Estimates, from a fitted model

Columns: ML-estimated χ [eV]; ML-estimated thermal conductivity [W/(m K)]; ML-estimated band-gap energy [electron volts]
Te0.2Se0.8, 4.51 1.23 1.44
SnH5CCl3N2, 3.41 1.09 3.42
Cs3PtCl5, 2.70 0.56 2.44
Al0.2B0.8Sb, 4.19 61 1.29
TeSe2, 4.62 1.59 1.19
BaY12In3Sb3Te28, 4.08 0.55 0.64
CsGa (Pm-3m), 1.28 2.22 1.13
Ag4HgSi2O7, 4.46 0.97 2.30
CH5N2GeBr3, 3.46 1.20 2.98
CaAg2SnS4, 4.36 0.65 1.74
Mg3MoSe5, 4.04 2.21 1.54
BaSrH10O7, 0.91 1.56 5.86
CsCa0.98Tm0.02Cl1.4Br1.6 (Pm-3m), 1.03 0.84 7.12
Zn0.78Sn1.22N2, 4.70 19.7 1.40
CF3H3NSnCl3, 3.51 0.84 3.93